Values estimated by a neural network for real and hypothetical materials.

ZrRu2 contact on SiGe(001) | ML-r2SCAN with HSE06 band edges (remark: this method failed a lab check) | n-SBH 0.5 eV
NbC on c-BN(110) | ML-r2SCAN with HSE06 band edges (remark: this method failed a lab check) | n-SBH 2.9 eV
NbPtSi contact on AlGaAs2(001) | ML-r2SCAN with HSE06 band edges (remark: this method failed a lab check) | n-SBH 1.0 eV
Rh2Si contact on ZnO(0001) | ML-r2SCAN with HSE06 band edges (remark: this method failed a lab check) | n-SBH -0.4 eV